| formula | symmetry | system | method | remark | result |
|---|---|---|---|---|---|
| amorphous Al33Mg32Si21Ta14 oxide | - | - | ML-r2SCAN meta-GGA | a learned potential made the glass | ΔE_form -3.0 eV per atom |
| Zr | Im-3m | dilute Sb solute | ML-r2SCAN meta-GGA | - | solution energy referenced to the solute's elemental chemical potential -1.7 eV |
| cubic AlAs(110)/monoclinic BiO2(100) | - | - | ML-r2SCAN+rVV10 | this method failed a lab check | work of separation per unit area 1.5 J m⁻² |
| Pd9Po3S4Se8 | P-31m | (10-11) face | ML-RPBE | - | energy of oxygen adsorption with the revised Perdew–Burke–Ernzerhof (RPBE) functional 1.6 eV |
| C16H30N2NiO10 | P-1 | - | ML-r2SCAN+rVV10 | - | hole effective mass mh* 13 m₀ |
| monolayer arsenene on Tl(10-10) | - | - | ML-r2SCAN+rVV10 with HSE06 band edges | this method failed a lab check | n-SBH 0.5 eV |
| Pm-3m HoHg(110) on R-3c Al2O3(0001) | - | - | ML-r2SCAN+rVV10 with HSE06 band edges | this method failed a lab check; 4f levels left out | n-SBH 3.1 eV |
| BiSbSe4 | Cm | - | ML-HSE06 hybrid DFT | - | estimated band gap 1.0 eV |